Estimates from a network trained on simulations for known or invented materials

We ran ML-r2SCAN on HfCoC2 in Amm2 and found that its resistivity ρ at 300 K is 58 μΩ-cm.
When Sc2InB6 in P1 is calculated with ML-PBEsol, the resistivity ρ at 300 K is 19.0 μΩ-cm.